Machine-learning estimates for possibly hypothetical materials (not simulated directly).

SrCO3(001) [Pnma] deposited on Sb2TeSe2(0001) [R3m] by ML-r2SCAN+rVV10 (remark: this method failed a lab check) => separation work 0.28 J/m2
Ag2GeO3(001) [P212121] deposited on La(100) [Fm-3m], lattice match 2 by ML-r2SCAN+rVV10 (remark: this method failed a lab check) => separation work 4.23 J/m2
Fm-3m NaBr(100) on R3m BaTiO3(11-20) by ML-r2SCAN+rVV10 (remark: this method failed a lab check) => separation work 0.52 J/m2
Sb2Te(0001) [P-3m1] deposited on Ta2C(01-11) [P-3m1] by ML-r2SCAN+rVV10 (remark: this method failed a lab check) => separation work 1.49 J/m2
TiSb2(101) [I4/mcm] deposited on Ba2In2O5(100) [Ima2] by ML-r2SCAN+rVV10 (remark: this method failed a lab check) => separation work 2.30 J/m2
RuO2(110) [P42/mnm] deposited on ZnO(10-10) [P63mc] by ML-r2SCAN+rVV10 (remark: this method failed a lab check) => separation work 1.21 J/m2
Fd-3m LaRh2(110) on R-3c NdAlO3(01-12), fit 2 by ML-r2SCAN+rVV10 (remark: this method failed a lab check) => separation work 2.25 J/m2
FePt(001) [P4/mmm] deposited on PbF2(110) [Fm-3m] by ML-r2SCAN+rVV10 (remark: this method failed a lab check) => separation work 1.23 J/m2
HgF2(111) [Fm-3m] deposited on ScSi(001) [Cmcm] by ML-r2SCAN+rVV10 (remark: this method failed a lab check) => separation work 3.30 J/m2
I4mm BaSrTi2O6(100) [perovskite (110)] on P-4m2 AlInAs2(100) [zincblende (110)] by ML-r2SCAN+rVV10 (remark: this method failed a lab check) => separation work 1.52 J/m2
Fd-3m C(100) on P63/mcm Ta5N6(0001) by ML-r2SCAN+rVV10 (remark: this method failed a lab check) => separation work 3.89 J/m2
Ti9Se2(010) [Pbam] deposited on FeAs2(010) [Pnnm] by ML-r2SCAN+rVV10 (remark: this method failed a lab check) => separation work 2.27 J/m2